Estimates, from a fitted model

Table. ML-estimated formation enthalpy [eV/atom].
Sc₂Te₅O₁₃ (P1̄, #2), -1.84
Li(AgTe)₂, -0.40
Ba₂O, -1.90
CeP₁₃, -0.32
NiIr₂, 0.02
KVTe₃, -0.60
Ba₆Ta₂O₁₁, -3.20
Pt₃Ga₅, -0.61
Cs₄GdO₁₂, -1.26
NaPO₂F₂ (Pca2₁, #29), -2.72
LaSb₁₁, -0.25
Nd₃HoAl₆O₁₅, -3.65
Cd₈Se₉, -0.73
Ti2Rh7, -0.56
HoBrO, -3.29
Gd4P3, -1.53